# Machine-learning estimates for possibly hypothetical materials (not simulated directly)

* Pd2Ge (Pnma): ML-r2SCAN meta-GGA electron-phonon resistivity at 300 K 20.3 μΩ-cm
* BaSr12 (I4/m): ML-r2SCAN meta-GGA electron-phonon resistivity at 300 K 30.5 μΩ-cm
* BaAlAgSn2 (P-4): ML-r2SCAN meta-GGA electron-phonon resistivity at 300 K 31.7 μΩ-cm
* CsMoP2Rh4 (Pnna): ML-GGA-PBEsol electron-phonon resistivity at 300 K 59 μΩ-cm
* Mg3Si2 (P43212): ML-r2SCAN meta-GGA electron-phonon resistivity at 300 K 43.5 μΩ-cm
* Ca3YTe4 (R-3m): ML-r2SCAN meta-GGA electron-phonon resistivity at 300 K 43.8 μΩ-cm
* Zr2Pd (I4/mcm): ML-PBEsol + SOC electron-phonon resistivity at 300 K 115 μΩ-cm
* Ir2As (Cmc21): ML-r2SCAN meta-GGA electron-phonon resistivity at 300 K 48 μΩ-cm